| Crystal | Functional | Interface energy E_int [J/m^2] |
|---|---|---|
| TiGa₃/c-BN(001) interface | ML-r²SCAN | 3.49 |